Learned estimates of DFT results (not calculations)

SrTe2F10 [C2/c, monoclinic], F interstitial (F_i); ML-DD-RSH-CAM (remark: further charges may be stable); (0/-) defect level above the top of the valence band: 4.10 eV
RbCrV2O7 [P21/c], (011) surface; ML-r2SCAN+U; VBM depth below vacuum: 5.59 eV